{"formula": "Pb₄InTe₅", "sg": "C2/m", "xc": "ML-r2SCAN+rVV10", "magnetic moment [μB/atom]": 0.000}
{"formula": "Zr₂TiMn₁₂Re₉", "sg": "R3m", "xc": "ML-DFT-r2SCAN", "permittivity at 633 nm (ε2)": 32.0}
{"formula": "ordered Ba₀.₅Ca₁.₅Zn", "sg": "Cccm", "xc": "ML-DFT-r2SCAN", "daylight through a 10 nm film [%]": 50.7}
{"formula": "Ag₂MgSiSe₂S₂", "sg": "Fmm2", "case": "(010) facet", "xc": "ML-DFT-r2SCAN", "tensile surface stress averaged over directions [N/m]": 0.49}
{"formula": "ScTa₂P₆", "sg": "C2/m", "xc": "ML-r2SCAN+rVV10", "mean sound speed [km/s]": 4.01}
{"formula": "GeV₂O₄", "sg": "Fd3̄m", "xc": "ML-r2SCANh", "estimated least direct gap [eV]": 1.77}
{"formula": "K2(CO2)(C2O4)", "sg": "C2/c", "xc": "ML-DFT-PBEsol", "estimated least direct gap [eV]": 3.41}
{"formula": "VPd24W2", "sg": "P63/mmc", "xc": "ML-DFT-r2SCAN", "hydrostatic bulk modulus [GPa]": 199}
{"formula": "YAgS₂", "sg": "Cmc2₁", "xc": "ML-r2SCAN+rVV10", "gap slope with pressure [meV/GPa]": -35}
{"formula": "NaGdCu₆O₈", "sg": "Pm3̄", "xc": "ML-r2SCAN+U", "distance to the next valence band of its spin [eV]": 0.001}
{"formula": "Sr₃Si₂AgP", "sg": "P1̄", "xc": "ML-DFT-r2SCAN", "interband ε2 (1.5 eV)": 7.6}
{"formula": "BaZr₃PoSb₄Pt₃", "sg": "I4̄3d", "xc": "ML-DFT-r2SCAN", "density [g/cm³]": 9.4}
{"formula": "WZn₂Ir₂", "sg": "R3̄", "xc": "ML-DFT-r2SCAN", "resistivity times mean free path along worst axis [×10⁻¹⁶ Ω m²]": 19.4}
{"formula": "Sr₂MnWO₆", "sg": "C2/m", "xc": "ML-DFT-HSE06", "refractive index": 2.08}
{"formula": "La2Mg4Ag3Ni", "sg": "P-4m2", "xc": "ML-DFT-r2SCAN", "interband ε2 (3 eV)": 6.83}
{"formula": "NaVF₆", "sg": "I4̄", "xc": "ML-r2SCAN shifted to the HSE06 gap", "estimated onset above band gap [eV]": 0.045}